Surrogate-model predictions

{"compound": "4H-SiC", "system": "complex of substitutional Sc on the C sublattice and Sc at a C site", "method": "estimated HSE06", "remark": "shallow levels aren't counted", "energy of the +2/+1 transition below the conduction band bottom [eV]": 2.13}
{"compound": "wurtzite GaN", "space_group": "P63mc", "system": "complex of Nb in place of one Ga atom and substitutional Ti on the Ga sublattice", "method": "ML-predicted HSE06", "remark": "shallow levels aren't counted", "ε(+3/+2) measured down from the conduction band edge [eV]": 1.61}
{"compound": "zinc-blende AlAs", "space_group": "F-43m", "system": "one Cr atom in an interstitial position as a nearest neighbour of substitutional In on the Al site", "method": "ML-predicted HSE06", "remark": "shallow levels aren't counted", "CBM-referenced depth of ε(+1/0) [eV]": 0.68}
{"compound": "zinc-blende GaAs", "space_group": "F-43m", "system": "Se_As-Cu_i complex", "method": "ML-predicted HSE06", "remark": "shallow levels aren't counted", "distance of the +2/0 level below the conduction band [eV]": 0.44}